Machine-learning estimates, not calculations

## β-Si3N4, Ta_Si substitutional defect and substitutional Zr on the Si site on neighbouring sites
ML-estimated HSE06 results
binding energy, neutral complex from neutral partners: 0.64 eV